Calculated results with some random noise added

- θ-Al2O3, interstitially diffusing S carrying total charge 0: approximate HSE06 migration barrier (along [0 1 0]) 0.19 eV